Output of a DFT surrogate for real and hypothetical materials (not calculations)

With ML-r²SCAN+rVV10, we obtain for Cu2 Rb2 S4 Th1 (space group C2/m, #12) an αV/3 at 300 K of 18.1 10⁻⁶/K. With ML-r2SCAN, we obtain for Lu1 Sb1 Se3 (space group C2/c, #15) an ε∞ (r2SCAN) of 9.3. With ML-r2SCAN, we obtain for amorphous Ti61W30Co9 (remark: a learned potential made the glass) a mass per unit volume of 9.23 g/cc. With ML-r2SCAN, we obtain for Ag28 Al27 Au2 Ga8 (space group C2, #5) a predicted bandgap energy of 0.00 eV. Calculations on the Pt3Sn(111)–ML GeSe interface with ML-r²SCAN+rVV10 with HSE06 band edges (remark: this method failed a lab check) yield an n-type Schottky barrier of 1.09 eV. Calculations on F6 In1 Tl3 (space group Fm-3m, #225) (at 300 kelvin) with ML-r2SCAN yield a lattice thermal conductivity κl in the absence of isotopic disorder of 0.58 W/mK. With ML-r2SCAN, we obtain for ordered Mg0.8Zn0.2S (space group I-4m2, #119) a predicted bandgap energy of 3.62 eV. With ML-HSE06 on a learned potential's paths, we obtain for V_W migration in neodymium(III) tungstate (Nd2W3O12) (space group Pbcn, #60) (ion charge: 2, path: the easiest) an activation barrier for hopping of 1.83 eV. With ML-RPBE, we obtain for the (110) surface of K4Si23 (space group Pm-3n) an Ead of H using RPBE of -0.58 eV. With ML-HSE06, we obtain for Ca1 Ge3 Rh1 (space group Cmmm, #65) a predicted bandgap energy of 0.00 eV. With ML-r²SCAN+rVV10, we obtain for a (001) slab of Bi1 Ge3 K1 P2 (space group Pnma, #62) an ionization potential of 3.24 eV. With ML-r²SCANh, we obtain for Cd1 Sb2 Si1 (space group I-42d, #122) a static εr of 15.2. Calculations on Cmcm NiB(010) on Pbca ZnSb(010) with ML-r²SCAN+rVV10 with HSE06 band edges (remark: this method failed a lab check) yield an n-type Schottky barrier of 0.62 eV. With ML-r²SCAN+D3, we obtain for amorphous As55S45 (remark: a learned potential made the glass) a predicted band gap Eg excluding band-tail states of 1.82 eV. Calculations on a-Al0.57Si0.43O1.18N0.35 with ML-HSE06 (remark: a learned potential made the glass) yield a predicted band gap including tail states of 4.49 eV. With ML-r2SCAN, we obtain for a dilute Mn solute in La (space group P63/mmc) an impurity solution energy relative to its pure element of 0.63 eV. With ML-r2SCAN, we obtain for a crystalline Hf3NbN4/amorphous ZrO2 stack, interfacial oxygen 2 nm⁻² (remark: a learned potential made the glass) an unrelaxed W_sep of 4.68 J m-2. With an ML model of a dielectric-dependent hybrid+SOC, we obtain for a Ca0.5Pb0.5SnO3/Sr0.5Pb0.5HfO3 heterostructure, pseudomorphic on AgNbO3(001) (remark: this method failed a lab check) a ΔEc (Sr0.5Pb0.5HfO3 relative to Ca0.5Pb0.5SnO3) of 0.64 eV. Calculations on Mn1 Nb1 O18 S6 (space group P1, #1) with ML-HSE06 yield an ε∞ of 3.03. With ML-r2SCAN, we obtain for Mg4Sb2O9 (space group P-3c1) an αV/3 at 300 K of 7.8 10⁻⁶/K. With ML-HSE06+D3, we obtain for ordered Sb2Se0.75S2.25 (space group P-1, #2) a predicted bandgap energy of 1.63 eV. With ML-r2SCAN, we obtain for a Cu3Zr/amorphous ZrO2 stack (remark: a learned potential made the glass; this method failed a lab check) a gate electrode EWF of 3.84 eV. Calculations on Si0.90625Ge0.09375/In0.4375Al0.125Ga0.4375P on Ge(110) with ML-HSE06+SOC (remark: this method failed a lab check) yield a ΔEv (Si0.90625Ge0.09375 relative to In0.4375Al0.125Ga0.4375P) of 0.47 eV. With ML-r2SCAN, we obtain for the CoSn2/6H-SiC(000-1) metal-semiconductor junction an energy per unit interface area of 1.35 J m-2. Calculations on a (001) slab of ordered InSb0.5P0.5 (space group I-42d, #122) with ML-r²SCAN+rVV10 yield a γ_surf of 0.82 J m-2. With ML-r2SCAN, we obtain for Al2 C2 Mo1 (space group P-6m2, #187) a bulk modulus B of 197 GPa. Calculations on At4 Li27 N19 Zr9 (space group P-1, #2) with ML-r²SCANh yield a formation energy of -1.16 eV atom⁻¹. With ML-HSE06+SOC, we obtain for an InGaAs (In content 75%)/InGaAs (In content 6.25%) heterostructure, pseudomorphic on AlSb(110) (remark: this method failed a lab check) a ΔEv (In0.75Ga0.25As relative to In0.0625Ga0.9375As) of -0.20 eV. With ML-r²SCAN+U, we obtain for RbMn3O6 (space group C2/m) an electron effective mass of 3.2 m_0. Calculations on a-Si0.9B0.1O1.12N0.55 with ML-r2SCAN (remark: a learned potential made the glass) yield an εs of 5.02. With ML-r²SCAN+rVV10, we obtain for ZnSe2 (space group Pa-3) an isotope-pure κph at T = 300 K, averaged over directions (BTE, r2SCAN) of 1.60 W/mK. With ML-HSE06, we obtain for dirhodium trisulfide (Rh2S3) (space group R-3c, #167) a predicted bandgap energy of 1.26 eV.